## (100) B2 ScCo surface
ML-PBEsol results
specific surface energy: 2.2 J/m^2

## cubic Ca₃PN (110) on cubic GaAs (100), lattice match 2
ML-r2SCAN+rVV10 with HSE06 band edges results
valence band offset of Ca₃PN with respect to GaAs: 0.0 eV

## Re2Al (I4/mmm)
ML-r²SCAN results
free-carrier plasma frequency: 5.1 eV

## Cd(0001) on LiF(001) (rock salt structure)
ML-r2SCAN+rVV10 with HSE06 band edges results
electron barrier height: 5.9 eV

## (101̄) B₄N surface (#12)
an ML model of the study of adsorption in HSE06+D4 (starting from r2SCAN's structures) results
adsorption energy of hydrogen from HSE06 with the D4 dispersion correction: -0.9 eV

## MnTi(PO₄)₂ (#146)
ML-r2SCAN+U and HSE06 results
total (electronic + ionic) dielectric constant: 11

## NaSi₂P₃ (#36)
ML-r2SCAN+rVV10 results
E_form: -0.3 eV per atom

## interface between a-SiO₀.₈N₀.₈ and WSe₂ monolayer
ML-r2SCAN with hybrid band edges results
remark: a learned potential made the glass; this method failed a lab check
conduction band offset of Si₁O₀.₈N₀.₈ with respect to WSe₂: 1.8 eV

## ZrNb₃Zn (#99)
ML-r²SCAN results
free-carrier plasma frequency: 4.9 eV

## crystalline Ta3Ru on amorphous ZrO2 with 7 O/nm² between them
ML-r²SCAN results
remark: a learned potential made the glass
unrelaxed Wad: 3.0 J/m^2

## bilayer MnPd2Te3
ML-r2SCAN+rVV10 results
remark: this method failed a lab check
work of separation: 0.54 J/m^2

## (103) GePt₂Al₂ surface (#139)
ML-r²SCAN results
specific surface energy: 1.0 J/m^2

## interface of Al₀.₂₅In₀.₇₅As with InSb₀.₃₁₂₅P₀.₆₈₇₅ (substrate: InP(001))
ML-HSE06 + SOC results
remark: this method failed a lab check
valence band offset of In₀.₇₅Al₀.₂₅As with respect to InP₀.₆₈₇₅Sb₀.₃₁₂₅: -0.4 eV

## fcc copper, dilute Ti solute
ML-r²SCAN results
enthalpy of solution from the pure element: 0.3 eV

## melt-quenched amorphous Ta₀.₈₁Si₀.₁₉O₂.₄₁
ML-r²SCAN results
remark: a learned potential made the glass
dielectric constant κ (static): 15

## (101̄) Sc₂BeB surface (#11)
ML-r²SCAN results
work function: 3.0 eV

## RuGa3 (I4/mmm), (101) surface
ML-r2SCAN+rVV10 results
work function: 4.5 eV

## ScNbSe₂ (#38)
ML-r2SCAN+rVV10 results
free-carrier plasma frequency: 0.6 eV

## ordered FeTe₀.₃₇₅Se₀.₁₂₅S₁.₅ (#4)
ML-r²SCAN results
E_form: -0.3 eV per atom

## Ta3PC (Cmcm), neutral C vacancy, C-rich
ML-r²SCAN results
ΔEf: 1.2 eV

## K in Pd at 750 K
ML-r²SCAN results
Gibbs free energy of grain boundary segregation: -0.9 eV

## Pd₃ZnB (#156)
ML-r²SCAN results
E_form: -0.3 eV per atom

## C₁₆H₄₀CuN₁₄ (#87), point defect V_{N}
ML-r2SCAN+rVV10 with HSE06 band edges results
remark: further charges may be stable
(0/-) defect level above the top of the valence band: 3.2 eV

## PdZrF₆ (#148)
ML-r²SCAN results
hole effective mass: 18 m_0

## Sn(100) on ZrO2(001) (baddeleyite structure)
ML-r2SCAN+rVV10 with HSE06 band edges results
electron barrier height: 1.2 eV

## Mg₂Am₃Sb₃O₁₄ (#166)
ML-HSE06 results
high-frequency dielectric constant ε∞: 4.1

## (001) FePt₈ surface (#139)
ML-RPBE results
ΔE_H (RPBE): -0.3 eV

## Eu₆Sc₄Ga₃In₂BO₂₄ (#82)
ML-HSEsol results
E_form: -2.9 eV per atom

## Cu3OBa4 (Pmn21)
ML-r²SCAN results
remark: without LO-TO splitting
ω_max(Γ): 284 cm^-1

## CoPt4S5 (P42/m)
ML-r²SCAN results
isotopically pure average lattice thermal conductivity at 300 K (r2SCAN, BTE): 32 W/(m·K)

## MgSc₂S₄ (magnesium scandium sulfide) (#12)
ML-r2SCAN+D4 results
E_form: -2.0 eV per atom

## tetragonal LaOF (101) on cubic BaSnO₃ (110), lattice match 4
ML-r2SCAN+rVV10 with HSE06 band edges results
valence band offset of LaOF with respect to BaSnO₃: 0.5 eV